Compound  Symmetry  Case  Theory  Remark  Result
cubic SrF2 (110)/tetragonal ZnSiAs2 (101)  -  -  ML-r2SCAN+rVV10 with HSE06 band edges  -  valence band offset of SrF2 with respect to ZnSiAs2 -4.76 eV
2L-BaCl2O8  -  -  ML-r2SCAN+rVV10  this method failed a lab check  work of adhesion 0.241 J/m²
amorphous Zr0.6Nd0.4O1.8/single-layer WSe2  -  -  ML-r2SCAN with hybrid band edges  a learned potential made the glass; this method failed a lab check; 4f levels left out  conduction band offset (Zr0.6Nd0.4O1.8 relative to WSe2) 2.17 eV
HoIr6GeSi3  P-6m2, hexagonal  -  ML-r²SCAN  -  G-modulus 108 GPa
Zn5Si2Sn4Ge2Sb2  P-4m2, tetragonal  -  ML-r2SCAN+rVV10  -  G-modulus 33.5 GPa
rhombohedral B6As (10-11)/tetragonal ZrO2 (100)  -  -  ML-r2SCAN+rVV10 with HSE06 band edges  -  valence band offset of B6As with respect to ZrO2 2.36 eV
MgHf2Cu2  I4/mmm  (112) surface  ML-r²SCAN  -  vacuum work function 3.82 eV
Hf3TiC4  C2/m  (31-1) surface  ML-BEEF-vdW, on RPBE's structures  -  H adsorption energy (BEEF-vdW) -0.55 eV